Surrogate-model predictions

Calculations on Si on Ga's site next to interstitial Li in monoclinic Ga2O3 with surrogate HSE06 yield a binding energy of the neutral pair of -0.36 eV.

With surrogate HSE06, we obtain for a complex of Sc occupying one Al site and the Be-on-Al substitution at nearest-neighbour separation in corundum (Al2O3) a binding energy in the neutral charge state of 0.32 eV.

Calculations on the 1NN complex of the Co interstitial with a single Mn interstitial in silicon with ML-HSE06 yield a binding energy, neutral complex from neutral partners of 0.75 eV.

Calculations on Sr at a site normally held by Ga next to substitutional Zn on the Ga site in crystalline InGaZnO4, with Ga and Zn ordered in rows with ML-predicted HSE06 yield a binding energy associated with Sr_Ga(-1) + Zn_Ga(-1) → Sr_Ga–Zn_Ga(-2) of -0.38 eV.

With surrogate HSE06, we obtain for F on N's site next to interstitial Ga in wurtzite GaN [P63mc] a binding energy (positive if they attract) (Fermi level at mid-gap) of -0.5 eV.

Calculations on magnesium replacing a germanium atom paired with tin in place of one germanium atom in germanium with estimated HSE06 yield a binding energy for E_F pinned at mid-gap of -0.1 eV.

Calculations on substitutional Fe on the B site and S on the N sublattice side by side in zinc-blende BN with estimated HSE06 yield a binding energy with the Fermi level at the conduction band's bottom of 1.32 eV.

Calculations on Mg substituting for Zn immediately neighbouring Zr occupying one Zn site in zinc-blende ZnS with surrogate HSE06 yield a binding energy of the neutral pair of 0.11 eV.

Calculations on Mg on the C sublattice immediately neighbouring one Ti atom in place of a host C atom in C [Fd-3m] with ML-HSE06 yield a binding energy in the neutral charge state of 4.54 eV.

With ML-predicted HSE06, we obtain for C substituting for In paired with S substituting for O in bixbyite In2O3 an energy released by the reaction C_In(+1) + S_O(0) → C_In–S_O(+1) of 1.6 eV.

With ML-estimated HSE06, we obtain for a complex of a F_O substitution and an extra, interstitial N atom in baddeleyite (ZrO2) a binding energy of the pair in charge state -1 of 0.85 eV.

With ML-HSE06, we obtain for the 1NN complex of a single F interstitial with the I-on-N substitution in orthorhombic Si2N2O a binding energy (Fermi level at the conduction band's bottom) of 0.24 eV.

With estimated HSE06, we obtain for the V_Si-Li_i complex in 4H-SiC a fixed-charge binding energy (q = -2) of 4 eV.

With ML-HSE06, we obtain for substitutional Be on the W site next to the Na-on-W substitution in tungstenite (WS2) [P63/mmc] a binding energy of the complex formed via Be_W(-2) + Na_W(-1) → Be_W–Na_W(-3) of 0.6 eV.

With ML-estimated HSE06, we obtain for Na substituting for Al directly beside one Sn atom in place of a host Al atom in wurtzite AlN a Fermi-level-dependent binding energy at the valence band's top of -0.13 eV.

Calculations on Hf at a site normally held by Zr as a nearest neighbour of substitutional Be on the Si site in zircon-type ZrSiO4 with estimated HSE06 yield a fixed-charge binding energy (q = -1) of 0.16 eV.

Calculations on a complex of a F_i interstitial and an O_i interstitial in zinc-blende AlAs with ML-HSE06 yield a neutral binding energy of 0.47 eV.

Calculations on a nearest-neighbor pair of Ca on the Hf site and B in place of one Hf atom in monoclinic HfO2 with ML-estimated HSE06 yield a binding energy (positive if they attract) (between neutral defects) of 1.54 eV.

Calculations on the B_Ga-Ni_i complex in zinc-blende GaAs with estimated HSE06 yield an energy gain upon B_Ga(0) + Ni_i(+1) → B_Ga–Ni_i(+1) of 0.12 eV.

Calculations on substitutional Li on the Ga sublattice next to a Mg atom occupying a Ga site in 3C-GaP with surrogate HSE06 yield a binding energy (positive if they attract) (Fermi level at the valence band's top) of 0.39 eV.

Calculations on substitutional Na on the Zr site with S on the O sublattice as its nearest neighbour in HfZrO4 [Pc] (an ordered alloy) with ML-HSE06 yield a binding energy for Na_Zr(-1) + S_O(+4) → Na_Zr–S_O(+3) of 3.93 eV.

Calculations on substitutional Mg on the Si site directly beside a vacancy left by a missing Si atom in α-quartz SiO2 with ML-predicted HSE06 yield a binding energy associated with Mg_Si(-2) + v_Si(-2) → Mg_Si–v_Si(-4) of -1.12 eV.

Calculations on Ga on Mg's site next to interstitial Li in rock-salt MgO with ML-predicted HSE06 yield a binding energy (positive if they attract) (Fermi level at mid-gap) of -0.35 eV.

With estimated HSE06, we obtain for the Li_In-W_In pair in CuAu-I ordered InGaAs2 [P-4m2] (an ordered alloy) a binding energy in the neutral charge state of 1.78 eV.

Calculations on the Ta-on-Zn substitution in the first coordination shell of one Al atom in place of a host Zn atom in wurtzite ZnO [P63mc] with ML-predicted HSE06 yield a pair binding energy (Al_Zn(+1) + Ta_Zn(+1) → Al_Zn–Ta_Zn(+2)) of -0.5 eV.

With ML-estimated HSE06, we obtain for the F_O-Cu_i pair in α-quartz GeO2 [P3121] a fixed-charge binding energy for F_O(-1) + Cu_i(+1) → F_O–Cu_i(0) of 1.92 eV.

Calculations on the first-neighbour pair formed by substitutional Al on the Y site and a single P atom replacing Y in bixbyite Y2O3 with surrogate HSE06 yield a neutral complex dissociation energy of 0.69 eV.

With ML-estimated HSE06, we obtain for interstitial K next to interstitial Mn in fluorite CeO2 a binding energy for all-neutral constituents of 0.62 eV.